Task: estimate the ML-r²SCAN+rVV10 with HSE06 band edges result for a HgCdO₂(111̄) [C2/m]/LaN(100) [Fm3̄m] heterostructure.
Answer: valence band offset ΔEv (positive if lower in LaN) -1.64 eV

Q: What does ML-r²SCAN+rVV10 with HSE06 band edges give for an YNiSb(110) [F4̄3m]/C(111) [Fd3̄m] heterostructure, lattice match 4?
A: The valence band offset ΔEv (positive if lower in C) is 1.03 eV.

Task: estimate the ML-r²SCAN+rVV10 with HSE06 band edges result for a SiO₂(100) [P4₁2₁2]/CuGaS₂(101) [I4̄2d] heterostructure.
Answer: valence band offset ΔEv (positive if lower in CuGaS₂) -3.33 eV

Task: estimate the ML-r²SCAN+rVV10 with HSE06 band edges result for a Si₃N₄(101̄0) [P6₃/m]/Lu₂Ti₂O₇(110) [Fd3̄m] heterostructure.
Answer: valence band offset ΔEv (positive if lower in Lu₂Ti₂O₇) 1.66 eV

Q: What does ML-r²SCAN+rVV10 with HSE06 band edges give for a HfS₃(001) [P2₁/m]/MgAl₂O₄(111) [Fd3̄m] heterostructure?
A: The valence band offset ΔEv (positive if lower in MgAl₂O₄) is -0.59 eV.

Task: estimate the ML-r²SCAN+rVV10 with HSE06 band edges result for a Rb₂Se₃(010) [Cmc2₁]/BaHBr(001) [P4/nmm] heterostructure, lattice match 2.
Answer: valence band offset ΔEv (positive if lower in BaHBr) 1.54 eV

Task: estimate the ML-r²SCAN+rVV10 with HSE06 band edges result for a NaBr(100) [Fm3̄m]/CaS(100) [Fm3̄m] heterostructure.
Answer: valence band offset ΔEv (positive if lower in CaS) -1.43 eV

Task: estimate the ML-r²SCAN+rVV10 with HSE06 band edges result for a RuAl₂(001) [Fddd]/Sb₂Te₃(0001) [R3̄m] heterostructure.
Answer: valence band offset ΔEv (positive if lower in Sb₂Te₃) 0.63 eV